Estimates, from a fitted model

The ML-estimated Debye temperature θ_D of Mg2PSb3Sn2 is on the order of 220 K.